Neural-network predictions for known or invented materials.

With ML-r2SCAN+rVV10, we obtain for C₅H₅N₅O₂ [P-1] an effective mass (holes) of 6.5 mₑ.